Machine-learning estimates, not calculations

Compound & Space group & System & Method & Remark & Result \\
\hline
hexagonal La2O3 & - & Br_O-N_i complex & estimated HSE06 & shallow levels aren't counted & distance of the +3/+2 level below the conduction band 3.53 eV \\
monoclinic Ga2O3 & - & Ge_Ga-O_Ga complex & ML-HSE06 & shallow levels aren't counted & ε(+3/+2) measured down from the conduction band edge 3.54 eV \\
alpha-quartz SiO2 & - & As_O-F_O pair & ML-estimated HSE06 & shallow levels aren't counted & +1/0 thermodynamic level below the CBM 5.59 eV \\
4H-SiC & - & B_Si-Ni_i pair & ML-HSE06 & shallow levels aren't counted & E_C − ε(+1/0) 2.45 eV \\
sinoite (Si2N2O) & - & Li interstitial paired with a N interstitial & estimated HSE06 & shallow levels aren't counted & ε(-1/-2) measured down from the conduction band edge 2.55 eV \\
monoclinic HfO2 & - & substitutional Ca on the Hf site in the first coordination shell of a single Ni interstitial & surrogate HSE06 & shallow levels aren't counted & -1/-2 transition level relative to the CBM (downward) 1.85 eV \\
fluorite CaF2 & - & substitutional Ga on the Ca site in the first coordination shell of one Cr atom in an interstitial position & surrogate HSE06 & shallow levels aren't counted & ε(+4/+3) measured down from the conduction band edge 7.71 eV \\
InGaZnO4 & P2/m & B atom occupying a Ga site paired with a N_O substitution, an ordered alloy & surrogate HSE06 & shallow levels aren't counted & CBM-referenced depth of ε(+5/+4) 2.5 eV \\
tungstenite (WS$_{2}$) & P6$_{3}$/mmc & vanadium at an interstitial site adjacent to a substitutional Se impurity at the S site & ML-predicted hybrid DFT (HSE06) & shallow levels aren't counted & transition level below conduction band (0/-1) 0.01 eV \\
cubic GaAs & - & nearest-neighbor pair of a Na_i interstitial and an extra, interstitial H atom & ML-HSE06 & shallow levels aren't counted & charge transition level (+2/0) below the conduction band minimum 0.92 eV \\
β-Si3N4 & - & 1NN complex of Cd on the Si sublattice with Ti on the Si sublattice & ML-HSE06 & shallow levels aren't counted & 0/-1 transition level relative to the CBM (downward) 4.85 eV \\
SiGe, ordered as zinc blende (the real alloy is random) & - & interstitial Ni next to interstitial O & ML-estimated HSE06 & shallow levels aren't counted & depth of the +1/0 level below the CBM 1.05 eV \\
monoclinic ZrO2 & - & Se_O-V_Zr pair & ML-HSE06 & shallow levels aren't counted & -2/-4 thermodynamic level below the CBM 2.11 eV \\
zinc-blende GaP & - & single Be atom replacing Ga directly beside substitutional Na on the Ga site & surrogate HSE06 & shallow levels aren't counted & 0/-1 transition level relative to the CBM (downward) 2.06 eV \\
HfZrO4 & Pc & single Mg atom replacing Hf with Ba on the Hf sublattice as its nearest neighbour, an ordered alloy & ML-estimated HSE06 & shallow levels aren't counted & 0/-2 transition level relative to the CBM (downward) 4.22 eV \\
θ-Al2O3 & - & complex of a Br atom occupying an O site and a Te_O substitution & estimated HSE06 & shallow levels aren't counted & +3/+2 transition level relative to the CBM (downward) 5.47 eV \\
rock-salt MgO & - & Ca atom occupying a Mg site next to a Fe atom at an interstitial site & ML-HSE06 & shallow levels aren't counted & CBM-referenced depth of ε(+3/+2) 5.19 eV \\
cubic Y2O3 & Ia-3 & Y monovacancy and a single As atom replacing O side by side & ML-estimated HSE06 & shallow levels aren't counted & 0/-1 transition level relative to the CBM (downward) 2.72 eV \\
zinc-blende ZnSe & F-43m & vacancy of Se next to interstitial Cr & surrogate HSE06 & shallow levels aren't counted & CBM-referenced depth of ε(0/-1) 0.36 eV \\
wurtzite AlN & - & Se_N-Si_N complex & ML-estimated HSE06 & shallow levels aren't counted & +2/+1 transition level relative to the CBM (downward) 3.69 eV \\